AgAlO2 [P2/c], at 300 K; ML-r2SCAN+U; isotopically pure lattice thermal conductivity 33 W m-1 K-1
FeCuBAuO6 [P21], at 300 K; ML-r²SCAN; isotopically pure lattice thermal conductivity 8.7 W m-1 K-1